Calculated results with some random noise added

According to approximate HSE06, the nearest-neighbour pair of substitutional B on the Ge site and F at an interstitial site in germanium has a fixed-charge binding energy for B_Ge(-1) + F_i(+1) → B_Ge–F_i(0) of 0.64 eV.
At the approximate HSE06 level, the nearest-neighbour pair of the F_O substitutional defect and one C atom in place of a host O atom in polar orthorhombic HfO2 shows a binding energy associated with C_O(-2) + F_O(-1) → C_O–F_O(-3) of -0.24 eV.
At the approximate HSE06 level, the nearest-neighbour pair of substitutional C on the B site and O occupying one N site in BN [F-43m] shows an energy lowering upon pairing, C_B(+1) + O_N(+1) → C_B–O_N(+2) of -1.37 eV.
According to approximate HSE06, the Hf_In-N_O pair in bixbyite In2O3 [Ia-3] has a charge-conserving binding energy for Hf_In(+1) + N_O(-1) → Hf_In–N_O(0) of 0.34 eV.
According to approximate HSE06, Si replacing a Hf atom next to a vacant Hf site in zircon-type HfSiO4 (remark: the host may rearrange around Si_Hf–v_Hf(+3); the host may rearrange around v_Hf(+2)) has an energy lowering upon pairing, Si_Hf(+1) + v_Hf(+2) → Si_Hf–v_Hf(+3) of 1.34 eV.
At the approximate HSE06 level, a complex of a N_O substitution and substitutional N on the O sublattice in rutile SnO2 shows a charge-conserving binding energy for N_O(0) + N_O(+3) → N_O–N_O(+3) of 3.45 eV.
At the approximate HSE06 level, the Hf vacancy paired with a vacant O site at nearest-neighbour distance in Hf0.5Zr0.5O2 in hafnia's polar orthorhombic form, with Hf and Zr in alternate (001) planes (remark: v_Hf–v_O(-6) may not be converged; v_Hf can rearrange into a lower defect) shows a binding energy (positive if they attract) (v_Hf(-4) + v_O(-2) → v_Hf–v_O(-6)) of -0.64 eV.
At the approximate HSE06 level, a complex of a fluorine atom occupying a nitrogen site and manganese at a gallium site in wurtzite GaN [P63mc] shows a binding energy (Fermi level at the conduction band's bottom) of 0.52 eV.
According to approximate HSE06, As on Si's site next to As on Si's site in low quartz (SiO2) (remark: the host may rearrange around As_Si–As_Si(0)) has a binding energy (positive if they attract) (between neutral defects) of 1.44 eV.
At the approximate HSE06 level, the Al_Si-Al_Si complex in 4H-SiC [P63mc] shows a binding energy at E_F = the valence band's top of 0.32 eV.
At the approximate HSE06 level, the Al_Si substitutional defect adjacent to one P atom in place of a host Si atom in zircon (ZrSiO4) shows a binding energy in the neutral charge state of 5.73 eV.
At the approximate HSE06 level, the first-neighbour pair formed by an empty La lattice site and the O monovacancy in hexagonal La2O3 [P-3m1] (remark: the host may rearrange around v_La–v_O(+1); the host may rearrange around v_La(-1)) shows a binding energy of the +1 complex of 1.13 eV.
According to approximate HSE06, the 1NN complex of Re substituting for W with H at an interstitial site in 2H-WS2 (remark: the donor level of Re_W is probably too deep) has a stabilization energy of the pair in Re_W(0) + H_i(0) → Re_W–H_i(0) of 1.14 eV.
According to approximate HSE06, C at a site normally held by N next to Si at a site normally held by Al in wurtzite AlN [P63mc] has a binding energy (positive if they attract) (C_N(-1) + Si_Al(+1) → C_N–Si_Al(0)) of 1.8 eV.
According to approximate HSE06, P on C's site next to interstitial C in cubic diamond (C) (remark: the host may rearrange around P_C–C_i(-1)) has a binding energy (positive if they attract) (P_C(0) + C_i(-1) → P_C–C_i(-1)) of 5.86 eV.
According to approximate HSE06, substitutional Cl on the O site and La occupying one Zr site on neighbouring sites in monoclinic ZrO2 [P21/c] has a binding energy in the neutral charge state of 5.21 eV.
At the approximate HSE06 level, C at a site normally held by O and a single N atom replacing O side by side in alpha-Al2O3 [R-3c] (remark: the host may rearrange around C_O–N_O(+3)) shows an energy gain upon C_O(+3) + N_O(0) → C_O–N_O(+3) of 3.71 eV.
At the approximate HSE06 level, C on O's site next to Ca on Ga's site in β-Ga2O3 (remark: the host may rearrange around C_O–Ca_Ga(+3); C_O–Ca_Ga(+3) may not be converged) shows a binding energy (positive if they attract) (C_O(+4) + Ca_Ga(-1) → C_O–Ca_Ga(+3)) of 1 eV.
At the approximate HSE06 level, N substituting for Se paired with a missing Se atom in zinc-blende ZnSe shows a binding energy in the neutral charge state of 1.45 eV.
At the approximate HSE06 level, Al on Ti's site next to interstitial H in tetragonal SrTiO3 [I4/mcm] (remark: sensitive to the host's soft mode; the perfect host can distort, which the reference lacks) shows a binding energy (positive if they attract) (Fermi level at the host's own trapped hole's level) of 0.1 eV.
At the approximate HSE06 level, the first-neighbour pair formed by the P-on-Si substitution and a vacant Ge site in SiGe, ordered as zinc blende (the real alloy is random) (remark: P_Si–v_Ge(-2) can rearrange into a lower defect; P_Si(+1) can rearrange into a lower defect; v_Ge(-3) can rearrange into a lower defect) shows a binding energy of the pair in charge state -2 of 1.13 eV.
According to approximate HSE06, the Se_S-Ti_Mo complex in bulk 2H-MoS2 has a binding energy (positive if they attract) (Se_S(0) + Ti_Mo(-1) → Se_S–Ti_Mo(-1)) of 0.29 eV.
At the approximate HSE06 level, a missing lanthanum atom beside a Sr_La substitution in rhombohedral LaAlO3 (remark: Sr_La–v_La(0) has rearranged away from the named sites; the host may rearrange around Sr_La–v_La(0)) shows a binding energy for Sr_La(-1) + v_La(+1) → Sr_La–v_La(0) of 1.17 eV.